## crystalline Hf₃WC₄ electrode on Al₂O₃
ML-r2SCAN results
remark: a learned potential made the glass; this method failed a lab check
effective work function: 3.80 eV